| formula | space group | theory | effective g_33 along the optimum direction [mV m/N] |
|---|---|---|---|
| CdMg₃S₄ | P4̄3m, no. 215 | ML-r2SCAN+rVV10 and r2SCAN | 97 |
| Al₅P₃Se₂O | Pmm2, no. 25 | ML-r²SCAN | 45 |
| Cd3SeTe2 | Fdd2 | ML-r2SCAN+rVV10 and r2SCAN | 37 |
| HgB₂Te₄ | I4̄, no. 82 | ML-r2SCAN+rVV10 and r2SCAN | 27 |
| Bi₄Th₃ | I4̄3d, no. 220 | ML-r2SCAN+rVV10 and r2SCAN | 16 |
| Au₂NaCl₁₂ | C2, no. 5 | ML-r2SCAN+rVV10 and r2SCAN | 149 |
| BaB₅O₇F₃ | Cmc2₁, no. 36 | ML-r²SCAN | 127 |
| VFeBa₂O₇ | Cm, no. 8 | ML-r2SCAN+U and HSE06 | 57 |
| PtNa₂S₂ | Cmc2₁, no. 36 | ML-r²SCAN | 23 |
| Ra3ZnGe5O14 | P321 | ML-r²SCAN | 23 |
| CdAg₂GeSeS₃ | Cm, no. 8 | ML-r²SCAN | 84 |
| Rb₂Ba₂TeSF₂ | P4mm, no. 99 | ML-r²SCAN | 30 |
| GaCoO₃ | Pna2₁, no. 33 | ML-r2SCAN+U and HSE06 | 20 |
| V₂Pd₂RaO₈ | I4₁cd, no. 110 | ML-r2SCAN+U and HSE06 | 75 |
| Te₂H₂O₃F₄ | Fdd2, no. 43 | ML-r2SCAN+rVV10 and r2SCAN | 209 |
| AlAgSiS₄ | I4̄, no. 82 | ML-r²SCAN | 64 |
| HfLi₂TeO₆ | R3, no. 146 | ML-r²SCAN | 16 |
| TaScO₄ | Pnc2, no. 30 | ML-r²SCAN | 53 |
| InHfLi₂Cs₃Se₆ | C222, no. 21 | ML-r²SCAN | 32 |
| AlPtTiMg | F4̄3m, no. 216 | ML-r²SCAN | 9 |
| PbSr₃Se₄ | Pmm2, no. 25 | ML-r2SCAN+rVV10 and r2SCAN | 53 |
| Sr7Br2F12 | P-6 | ML-r2SCAN and HSE06 | 53 |
| ScHo₂LaO₆ | R3, no. 146 | ML-r²SCAN | 30 |
| BiScTe3 | R3c | ML-r²SCAN | 77 |